Surrogate-model predictions

Pnma Ir3Si4(100) on Fm-3m Rh(111)
functional: ML-predicted r2SCAN+rVV10
work of separation: 4.41 J m-2